These calculated values have been blurred a little, so none is exact

Crystal; Symmetry; System; Functional; Remark; Result
zinc-blende GaAs; -; V_As-V_Ga complex; approximate HSE06; "v_As can rearrange into a lower defect; v_Ga can rearrange into a lower defect"; fixed-charge binding energy for v_As(+1) + v_Ga(-3) → v_As–v_Ga(-2) 1.97 eV
beta-Ga2O3; C2/m; Si_Ga substitution beside Hf replacing a Ga atom; approximate HSE06; -; binding energy (Fermi level at the conduction band's bottom) -0.19 eV
polar orthorhombic HfO2; -; Sc_Hf-V_O pair; approximate HSE06; the host may rearrange around Sc_Hf(+1); binding energy evaluated at the host's own trapped hole's level 0.25 eV
4H-SiC; -; P_C-V_C complex; approximate HSE06; -; binding energy evaluated at mid-gap 0.99 eV
wurtzite GaN; -; As_N-F_i pair; approximate HSE06; "the host may rearrange around As_N–F_i(+1); As_N–F_i can rearrange into a lower defect; F_i can rearrange into a lower defect"; binding energy (attraction positive) for As_N(0) + F_i(+1) → As_N–F_i(+1) 1.31 eV
α-Al2O3; -; hafnium atom occupying an aluminum site next to interstitial hydrogen; approximate HSE06; -; binding energy of the -1 complex 1.22 eV
α-quartz SiO2; -; complex of a B_Si substitution and a Li_i interstitial; approximate HSE06; -; binding energy of the pair in charge state +1 0.45 eV
bixbyite In2O3; Ia-3; 1NN complex of Sn substituting for In with F at an interstitial site; approximate HSE06; F_i can rearrange into a lower defect; neutral binding energy 2.14 eV